{"formula": "Ca2HgAl7", "sg": "P-4m2", "xc": "ML-r2SCAN", "luminous transmittance T_lum for a 10 nm thin film [%]": 12.6}
{"formula": "ordered Mo₀.₈₇₅W₀.₁₂₅Au₃", "sg": "I4/mmm", "xc": "ML-r2SCAN", "luminous transmittance T_lum for a 10 nm thin film [%]": 22.9}